HfS2 monolayer/In(101) interface | ML-r2SCAN+rVV10 | unrelaxed interfacial cleavage energy: 0.50 J/m^2
monolayer GeS on HfTe2 | ML-r2SCAN+rVV10 | unrelaxed interfacial cleavage energy: 0.27 J/m^2
MoS2 monolayer/Ti(10-11) interface | ML-r2SCAN+rVV10 | unrelaxed interfacial cleavage energy: 3.86 J/m^2
monolayer GeSe on TiTe2 | ML-r2SCAN+rVV10 | unrelaxed interfacial cleavage energy: 0.33 J/m^2
PdSe2 monolayer/NiTe2 interface | ML-r2SCAN+rVV10 | unrelaxed interfacial cleavage energy: 0.32 J/m^2
MoTe2 monolayer/Ag(110) interface | ML-r2SCAN+rVV10 | unrelaxed interfacial cleavage energy: 0.80 J/m^2
monolayer MoTe2 on Td-WTe2 | ML-r2SCAN+rVV10 | unrelaxed interfacial cleavage energy: 0.29 J/m^2
HfS2 monolayer/TiC(100) interface | ML-r2SCAN+rVV10 | unrelaxed interfacial cleavage energy: 0.53 J/m^2
monolayer MoSi2N4 on Tl(0001) | ML-r2SCAN+rVV10 | unrelaxed interfacial cleavage energy: 0.33 J/m^2
SnSe2 monolayer/Mo(100) interface | ML-r2SCAN+rVV10 | unrelaxed interfacial cleavage energy: 6.46 J/m^2
ZrNCl monolayer/Nb2CS2 interface | ML-r2SCAN+rVV10 | unrelaxed interfacial cleavage energy: 0.25 J/m^2
Sb2Te3 monolayer/IrO2(110) interface | ML-r2SCAN+rVV10 | unrelaxed interfacial cleavage energy: 1.44 J/m^2